Estimated by a model fitted to DFT

Crystal & Space group & System & Theory & Remark & Result \\
\hline
bulk 2H-MoS2 & - & substitutional Se on the S site directly beside substitutional La on the Mo site & estimated HSE06 & shallow levels aren't counted & transition level above valence band (+1/0) 0.12 eV \\
monoclinic Ga2O3 & - & substitutional sulfur on the oxygen sublattice paired with a nitrogen atom at an interstitial site & surrogate HSE06 & - & binding energy of the -1 complex 0.03 eV \\
cubic Sc2O3 & - & interstitial Co next to interstitial Mn & ML-estimated HSE06 & shallow levels aren't counted & transition level above valence band (-1/-2) 5.5 eV \\
bulk 2H-WSe2 & - & substitutional Te on the Se site immediately neighbouring one Cl atom in an interstitial position & estimated HSE06 & shallow levels aren't counted & thermodynamic 0/-1 level above the valence band 1.34 eV \\
hexagonal La2O3 & - & N substituting for O adjacent to substitutional N on the O site & ML-HSE06 & - & fixed-charge binding energy for N_O(0) + N_O(+2) → N_O–N_O(+2) 2.2 eV \\
alpha-quartz GeO2 & P3121 & complex of a Si atom occupying a Ge site and a Te atom occupying an O site & ML-predicted HSE06 & shallow levels aren't counted & CBM-referenced depth of ε(+1/0) 3.51 eV \\
silicon & - & S_Si substitution next to a Fe_i interstitial & estimated HSE06 & - & reaction energy gain for S_Si(+1) + Fe_i(+1) → S_Si–Fe_i(+2) 0.31 eV \\
fluorite CeO2 & - & Sb_Ce-Y_Ce pair & ML-estimated HSE06 & - & fixed-charge binding energy (q = +2) 0.37 eV \\
ZrO2 & P42/nmc & interstitial Ga diffusion, tetragonal, charge +1 & ML-estimated HSE06 & - & migration barrier 1.54 eV \\
anatase TiO2 & - & vacancy-mediated Cl_O (V_O partner), q = +1 & estimated HSE06 & - & long-range migration barrier 2.77 eV \\
4H-SiC & - & single Cl atom replacing C immediately neighbouring N on the Si sublattice & estimated HSE06 & - & binding energy when E_F lies at the valence band's top -0.18 eV \\
c-BN & - & 1NN complex of one Cl atom in place of a host N atom with the V_B defect & estimated HSE06 & - & binding energy (positive if they attract) (Cl_N(+2) + v_B(-3) → Cl_N–v_B(-1)) 5.76 eV \\
zinc-blende InP & - & Zn_In-Cr_i pair & ML-HSE06 & shallow levels aren't counted & +1/0 level, VBM-referenced 0.82 eV \\
bixbyite In2O3 & - & nearest-neighbor pair of an extra, interstitial Cu atom and Sn on the In site & ML-estimated HSE06 & - & energy gain upon Sn_In(+1) + Cu_i(+1) → Sn_In–Cu_i(+2) -0.3 eV \\
HfZrO4 & Pc & Sc substituting for Hf with a single P atom replacing Hf as its nearest neighbour, an ordered alloy & surrogate HSE06 & shallow levels aren't counted & location of ε(+1/0) above the valence band edge 0.73 eV \\
monoclinic HfO2 & - & one Fe atom in an interstitial position as a nearest neighbour of In substituting for Hf & surrogate HSE06 & - & energy gain upon In_Hf(-1) + Fe_i(+4) → In_Hf–Fe_i(+3) 1.42 eV \\
wurtzite AlN & - & Mo substituting for Al immediately neighbouring the Sr-on-Al substitution & surrogate HSE06 & shallow levels aren't counted & +3/+2 ionization level above the VBM 0.09 eV \\
Si2N2O & Cmc21 & nearest-neighbour configuration of Ta occupying one Si site and Mg on the Si sublattice & ML-predicted HSE06 & - & binding energy of the pair in charge state +1 0.97 eV \\
wurtzite GaN & P63mc & complex of W occupying one Ga site and a single Be interstitial at nearest-neighbour separation & surrogate HSE06 & - & energy lowering upon pairing, W_Ga(0) + Be_i(+2) + 2 e⁻ → W_Ga–Be_i(0) 1.16 eV \\
diamond & - & diffusing O interstitials, q = -2 & surrogate r2SCAN & - & migration energy 2.39 eV \\
zinc-blende GaAs & - & nearest-neighbour configuration of Li on the Ga sublattice and a single Mg atom replacing Ga & ML-estimated HSE06 & shallow levels aren't counted & ε(0/-1) − E_V 0.1 eV \\
SiGe, ordered as zinc blende (the real alloy is random) & - & substitutional Sn on the Si sublattice next to a Be_i interstitial & estimated HSE06 & - & complex binding energy with E_F at mid-gap 0.19 eV \\
GaSb & F-43m & vanadium migration by the interstitial mechanism, zinc-blende, charge +2 & estimated r2SCAN & - & migration barrier 1.2 eV \\
HfSiO4 & I41/amd & one Br atom in place of a host O atom directly beside substitutional C on the Hf site & ML-estimated HSE06 & - & binding energy of the +3 complex 1.54 eV \\
BeO & P63mc & Be-site La with an adjacent Be vacancy with charge -1, wurtzite & ML-HSE06 & - & migration barrier 2.71 eV \\
CuAu-I ordered InGaAs2 & P-4m2 & Zr at an In site beside Zr substituting for Ga, an ordered alloy & ML-predicted HSE06 & - & energy released by the reaction Zr_Ga(+1) + Zr_In(+1) → Zr_Ga–Zr_In(+2) -0.19 eV \\
InGaZnO4 & P2/m & N in place of one O atom beside a La atom occupying an In site, an ordered alloy & surrogate HSE06 & - & neutral-state association energy -0.2 eV \\
Y2O3 & - & Bi in interstitial configuration carrying total charge +1, bixbyite & surrogate r2SCAN & - & migration barrier 1.14 eV \\
tetragonal SrTiO3 & I4/mcm & nearest-neighbor pair of a Sr vacancy and Hf replacing a Ti atom & ML-HSE06 & shallow levels aren't counted & transition level above valence band (0/-2) 0.65 eV \\
α-quartz SiO2 & - & C on Si's site next to interstitial Li & estimated HSE06 & - & fixed-charge binding energy (q = +1) 0.23 eV \\
theta-Al2O3 & - & complex of C substituting for O and a vacancy on the Al site & ML-HSE06 & shallow levels aren't counted & energy of the -2/-3 transition above the valence band top 4.51 eV \\
zinc-blende ZnTe & - & complex of P at a Te site and Si in place of one Zn atom & ML-HSE06 & - & charge-neutral pair binding energy 1.68 eV \\